# Learned estimates of DFT results for materials that may not exist (not calculations)

Calculations on MnCu3 (Pm-3m) with ML-r2SCAN, quasi-harmonic to first order yield a mean linear thermal expansion coefficient at 300 K from r2SCAN of 16 ×10⁻⁶ K⁻¹.
Calculations on Ir8MgLa3 (R3m) with ML-DFT-r2SCAN yield an E_form of -0.6 eV/atom.
Calculations on a (101)-oriented surface of InY3S6 (Pnnm) with ML-DFT-r2SCAN yield an E_vac − E_VBM of 5.7 eV.
Calculations on a neutral As vacancy in AgInO(AsO4) (P21/m) (As-rich) with ML-DFT-r2SCAN yield a formation energy of 8.1 eV.